Estimates for ideal, clean interfaces

## I4/mmm K₂MgH₄(001)/Fm3̄m MgO(100) stack
surrogate r2SCAN+rVV10 results
W_sep: 0.37 J m-2

## R-3m Y2C(0001) on P-3m1 TiTe2(0001)
surrogate r2SCAN+rVV10 results
W_sep: 2.55 J m-2

## P6₃/mmc PdTe(101̄0)/R3̄m PdCoO₂(011̄5) stack
surrogate r2SCAN+rVV10 results
W_sep: 1.69 J m-2

## Pd(001) coating on C-terminated antiperovskite-type Ti₃AlC(001)
surrogate r2SCAN+rVV10 results
remark: this method has passed no lab check, and failed one on pairs that react
W_sep: 4.08 J m-2

## Ru(0001) coating on rutile-type RuO₂(100)
surrogate r2SCAN+rVV10 results
remark: this method has passed no lab check, and failed one on pairs that react
W_sep: 2.94 J m-2

## I4/m Hf₅Te₄(110)/F4̄3m CdTe(110) stack
surrogate r2SCAN+rVV10 results
remark: this method failed a lab check: work of separation
W_sep: 0.48 J m-2

## P4₁2₁2 SiO₂(100)/Cmcm Al₂TiO₅(010) stack
surrogate r2SCAN+rVV10 results
W_sep: 1.95 J m-2

## Li(110) coating on HfO₂(111) (baddeleyite type)
surrogate r2SCAN+rVV10 results
remark: this method failed a lab check: a work of adhesion's change between two substrates
W_sep: 1.24 J m-2

## P4/mmm MnIr(110)/Aem2 Bi₂TeO₅(100) stack
surrogate r2SCAN+rVV10 results
remark: this method failed a lab check: work of separation
W_sep: 1.72 J m-2

## Cmcm Pd₃Te₂(110)/P6₃/mmc WS₂(0001) stack
surrogate r2SCAN+rVV10 results
remark: this method failed a lab check: work of separation
W_sep: 0.34 J m-2

## C2/m Ni₃Sn₄(100)/Pnma NdBO₃(100) stack
surrogate r2SCAN+rVV10 results
remark: this method failed a lab check: work of separation
W_sep: 1.3 J m-2

## R3̄m NaLuS₂(101̄4)/F4̄3m GaAs(100) stack
surrogate r2SCAN+rVV10 results
W_sep: 0.85 J m-2

## F-43m VFeSb(100) on Fm-3m MgS(100)
surrogate r2SCAN+rVV10 results
W_sep: 1.18 J m-2

## Pm-3m NbRh3(110) on P63mc Ru7B3(11-20)
surrogate r2SCAN+rVV10 results
W_sep: 5.08 J m-2

## P6₃/mmc Ta₂GaC(0001)/Immm Na₂PtO₂(011) stack
surrogate r2SCAN+rVV10 results
remark: this method failed a lab check: work of separation
W_sep: 0.85 J m-2

## Pbam Ti9Se2(100) on Pm-3m YZn(110)
surrogate r2SCAN+rVV10 results
W_sep: 2.76 J m-2

## Pm-3m SmRh(111) on Pm-3m VTc(111)
surrogate r2SCAN+rVV10 results
W_sep: 4.06 J m-2

## Pnma ZrGe(001) on Fm-3m Li2Te(111)
surrogate r2SCAN+rVV10 results
remark: this method failed a lab check: work of separation
W_sep: 0.81 J m-2

## Im3̄m Nb(110)/P6₂22 TaGe₂(101̄1) stack
surrogate r2SCAN+rVV10 results
W_sep: 3.63 J m-2

## P63/mmc PtSn(10-11) on R-3m RbLuSe2(11-20)
surrogate r2SCAN+rVV10 results
remark: this method failed a lab check: work of separation
W_sep: 1.19 J m-2

## Fd3̄m YIr₂(100)/I4/mcm Ba₃TiS₅(001) stack
surrogate r2SCAN+rVV10 results
remark: this method failed a lab check: work of separation
W_sep: 1.31 J m-2

## Fm-3m Ni(100) on Pbcn V2C(110)
surrogate r2SCAN+rVV10 results
W_sep: 5 J m-2

## Fm3̄m Al(100)/Pnma NiSi(001) stack
surrogate r2SCAN+rVV10 results
W_sep: 2.47 J m-2

## Fd-3m LaMg2(111) on I41/amd NbBO4(100)
surrogate r2SCAN+rVV10 results
remark: this method failed a lab check: work of separation
W_sep: 2.43 J m-2